Estimated by a model fitted to DFT

## rhombohedral lanthanum aluminate, Ti on the Al site next to Sr on the La site (TiAl–SrLa)
ML-HSE06 results
remark: shallow levels aren't counted
transition level ε(0/1−) measured from the VBM: 4.19 eV

## zinc-blende Si0.5Ge0.5 [F-43m, #216], Be in an interstitial position next to a Si monovacancy (Be_{i}–V_{Si}), ordered arrangement of the alloy atoms
estimated HSE06 results
remark: shallow levels aren't counted
transition level ε(0/1−) measured down from the CBM: 0.68 eV

## cuprite cuprous oxide [Pn-3m, #224], B_{i} diffusion, q=+3
estimated r2SCAN results
migration barrier: 0.89 eV

## monoclinic hafnium oxide [P21/c, #14], N on the O site next to Lu on the Hf site (NO–LuHf)
ML-estimated HSE06 results
pairing energy (positive means attraction) for Fermi energy at mid-gap: -0.42 eV

## rutile SnO2 [P42/mnm], Ti on Sn's site next to interstitial F
ML-predicted HSE06 results
pairing energy (positive means attraction) for neutral pair from neutral constituents: 0.55 eV

## BN [F-43m], C on N's site next to Zn on B's site
surrogate HSE06 results
remark: shallow levels aren't counted
transition level ε(0/1−) measured from the VBM: 1.68 eV

## 2H-MoS2 [P63/mmc], C on S's site next to interstitial F
surrogate HSE06 results
pairing energy (positive means attraction) for (C_{S}–F_{i})^1- from C_{S}^0 + F_{i}^1-: 0.65 eV

## tetragonal zirconium silicate [I41/amd, #141], Si monovacancy next to C on the Zr site (VSi–CZr)
ML-predicted HSE06 results
pairing energy (positive means attraction) for (C_{Zr}–V_{Si})^1+ from C_{Zr}^1+ + V_{Si}^0: 1.57 eV

## TiO2 [P42/mnm], F migration by the interstitial mechanism, rutile, charge -1
ML-estimated HSE06 results
migration barrier: 0.61 eV

## cubic yttrium oxide, Y monovacancy next to Se on the O site (VY–SeO)
estimated HSE06 results
pairing energy (positive means attraction) for Fermi energy at the conduction band edge: 1.18 eV

## La2O3 [P-3m1], Ta migration by the interstitial mechanism, hexagonal, charge +5
surrogate HSE06 results
migration barrier: 1.77 eV

## alpha-quartz SiO2 [P3221], Zn on Si's site next to a vacancy of Si
estimated HSE06 results
remark: shallow levels aren't counted
transition level ε(2−/4−) measured from the VBM: 5.7 eV

## zincite (zinc oxide), C in an interstitial position next to Ag on the Zn site (C_{i}–Ag_{Zn})
ML-predicted HSE06 results
pairing energy (positive means attraction) for (Ag_{Zn}–C_{i})^0 from Ag_{Zn}^1- + C_{i}^1+: 1.19 eV

## cubic zinc telluride [F-43m, #216], C in an interstitial position next to Na on the Zn site (C_{i}–Na_{Zn})
ML-predicted HSE06 results
remark: shallow levels aren't counted
transition level ε(0/1−) measured down from the CBM: 1.53 eV

## α-beryllium oxide, C in an interstitial position next to an O monovacancy (C_{i}–V_{O})
ML-HSE06 results
remark: shallow levels aren't counted
transition level ε(0/1−) measured down from the CBM: 3.25 eV

## β-silicon nitride, O in an interstitial position next to Mn on the Si site (O_{i}–Mn_{Si})
surrogate HSE06 results
pairing energy (positive means attraction) for (Mn_{Si}–O_{i})^1+ from Mn_{Si}^1+ + O_{i}^0: 0.77 eV